Surrogate-model predictions for known or invented materials (not first-principles results)

formula; symmetry; method; spin splitting of the valence band [meV]
monoclinic Sr3TeSeS; P2_1, monoclinic; ML-r²SCAN + SOC; 0.00
trigonal GaCaAs; P3m1, trigonal; ML-r²SCAN + SOC; 9.06